Formula  Functional  Remark  εs
Hf0.54Al0.25Ti0.21O1.875 glass  ML-r2SCAN  a learned potential made the glass  18
Ti0.54Zr0.32Ba0.14O1.86 glass  ML-r2SCAN  a learned potential made the glass  23
Zr0.75Hf0.16Si0.09O2 glass  ML-r2SCAN  a learned potential made the glass  21
amorphous Sc29Sb7Se64  ML-r2SCAN  a learned potential made the glass  21
Hf0.9Pb0.1O1.9 glass  ML-r2SCAN  a learned potential made the glass  20
amorphous S79Mg21 oxide  ML-r2SCAN  a learned potential made the glass  5.5
Ga5S68Te27 glass  ML-r2SCAN  a learned potential made the glass  13
Si0.69K0.17Sn0.08P0.06O1.775 glass  ML-r2SCAN  a learned potential made the glass  5.2
50SiO2–43BaO–7ZrO2 glass (mol%)  ML-r2SCAN  a learned potential made the glass  11
amorphous Li38Sb45S17  ML-r2SCAN  a learned potential made the glass  24
Ba36S21Te43 glass  ML-r2SCAN  a learned potential made the glass  19
Ge32S33Se24Te11 glass  ML-r2SCAN  a learned potential made the glass  9